Estimated by a model fitted to DFT

With ML-r2SCAN+rVV10, we obtain for nickel monosilicide (001) deposited on NiSi₃P₄(100) (remark: this method failed a lab check: work of separation) an interfacial work of separation of 2.09 J/m^2.
With ML-r2SCAN+rVV10, we obtain for HfMo₂(110) deposited on zinc telluride (110) (remark: this method failed a lab check: work of separation) an interfacial work of separation of 2.25 J/m^2.
With ML-r2SCAN+rVV10, we obtain for P-3m1 SrMg2Bi2(10-11) on P-3m1 CaCd2Sb2(10-11) an interfacial work of separation of 1.04 J/m^2.
With ML-r2SCAN+rVV10, we obtain for Cmcm AgCuS(010) on Pa-3 PtP2(100) an interfacial work of separation of 1.55 J/m^2.
With ML-r2SCAN+rVV10, we obtain for Fm-3m Ag(100) on Pnma PtSi(100) an interfacial work of separation of 2.33 J/m^2.
Calculations on Ir₃Si(001) deposited on Zr₃GeO₈(001) with ML-r2SCAN+rVV10 (remark: this method failed a lab check: work of separation) yield an interfacial work of separation of 1.8 J/m^2.
Calculations on Pm-3n V3Sb(110) on Pnma BaCl2(100) with ML-r2SCAN+rVV10 (remark: this method failed a lab check: work of separation) yield an interfacial work of separation of 0.91 J/m^2.
With ML-r2SCAN+rVV10, we obtain for titanium(0001) on a calcium zirconate (001) substrate (remark: this method failed a lab check: a work of adhesion's change between two substrates) an interfacial work of separation of 2.49 J/m^2.
Calculations on Pd₃Sn(111) deposited on TiAlN₂(001) [rock salt (100)] with ML-r2SCAN+rVV10 yield an interfacial work of separation of 2.33 J/m^2.
With ML-r2SCAN+rVV10, we obtain for HoHg(111) deposited on magnesium tantalate (101) (remark: this method failed a lab check: work of separation) an interfacial work of separation of 1.92 J/m^2.
With ML-r2SCAN+rVV10, we obtain for I4/mmm Pr2O2Te(101) on R-3c TeO3(11-20) an interfacial work of separation of 2.36 J/m^2.
Calculations on nickel monoboride (010) deposited on potassium chloride (110) with ML-r2SCAN+rVV10 (remark: this method failed a lab check: work of separation) yield an interfacial work of separation of 0.35 J/m^2.
Calculations on Ti₅Si₄(001) deposited on boron phosphide (100) with ML-r2SCAN+rVV10 (remark: this method failed a lab check: work of separation) yield an interfacial work of separation of 4.19 J/m^2.
Calculations on Fm-3m Al(110) on Pm-3m MgAu(110) with ML-r2SCAN+rVV10 yield an interfacial work of separation of 1.76 J/m^2.
With ML-r2SCAN+rVV10, we obtain for TiW(100) [bcc (100)] deposited on MgAg(110) an interfacial work of separation of 2.43 J/m^2.
With ML-r2SCAN+rVV10, we obtain for titanium trialuminide (001) deposited on cobalt sulfarsenide (100) (remark: this method failed a lab check: work of separation) an interfacial work of separation of 2.7 J/m^2.
With ML-r2SCAN+rVV10, we obtain for scandium monosilicide (111) deposited on gallium arsenide (110) (remark: this method failed a lab check: work of separation) an interfacial work of separation of 1.31 J/m^2.
Calculations on silver(110) deposited on lead chlorofluoride (001) with ML-r2SCAN+rVV10 (remark: this method failed a lab check: work of separation) yield an interfacial work of separation of 0.45 J/m^2.
With ML-r2SCAN+rVV10, we obtain for Fm-3m Th(100) on P63/mmc Zr(0001) an interfacial work of separation of 2.65 J/m^2.
With ML-r2SCAN+rVV10, we obtain for gallium phosphide (100) deposited on bismuth indate (100) an interfacial work of separation of 1.03 J/m^2.
Calculations on antimony(0001) on a Ti-ended Ti₂AlC(0001) substrate with ML-r2SCAN+rVV10 (remark: this method has passed no lab check, and failed one on pairs that react) yield an interfacial work of separation of 2.26 J/m^2.
With ML-r2SCAN+rVV10, we obtain for Nb₅B₆(010) deposited on AuSn(101̄1) an interfacial work of separation of 3.25 J/m^2.
Calculations on tetragonal yttrium disilicide (001) deposited on hafnium(101̄1) with ML-r2SCAN+rVV10 yield an interfacial work of separation of 3.77 J/m^2.
Calculations on trinickel phosphide (110) deposited on hafnium diboride (101̄1) with ML-r2SCAN+rVV10 yield an interfacial work of separation of 3.18 J/m^2.
Calculations on AgMg(110) on NaCl(001) (rock salt structure) with ML-r2SCAN+rVV10 (remark: this method failed a lab check: a work of adhesion's change between two substrates) yield an interfacial work of separation of 0.32 J/m^2.
With ML-r2SCAN+rVV10, we obtain for copper aluminum ditelluride (110) deposited on lead selenide (110) an interfacial work of separation of 0.86 J/m^2.
With ML-r2SCAN+rVV10, we obtain for dititanium oxide (0001) deposited on CaPtO₃(110) (remark: this method failed a lab check: work of separation) an interfacial work of separation of 7.74 J/m^2.
With ML-r2SCAN+rVV10, we obtain for platinum manganese (101) deposited on hexaindium heptasulfide (001) (remark: this method failed a lab check: work of separation) an interfacial work of separation of 1.48 J/m^2.
Calculations on zirconium disilicide (010) deposited on cobalt aluminide (110) with ML-r2SCAN+rVV10 yield an interfacial work of separation of 3.94 J/m^2.
Calculations on Fm-3m LaS(100) on P21/c MoO2(010) with ML-r2SCAN+rVV10 yield an interfacial work of separation of 2.06 J/m^2.
Calculations on niobium(110) deposited on palladium diarsenide (111) with ML-r2SCAN+rVV10 yield an interfacial work of separation of 3.59 J/m^2.
Calculations on pentatungsten trisilicide (100) deposited on Ta₂Ni(101) with ML-r2SCAN+rVV10 yield an interfacial work of separation of 4.5 J/m^2.